Estimated by a model fitted to DFT

| Crystal | Functional | Remark | Ideal work of separation (W_sep) [J/m^2] |
|---|---|---|---|
| ScS(100)/GeS(001) stack | estimated r²SCAN+rVV10 | this method failed a lab check: work of separation | 0.7 |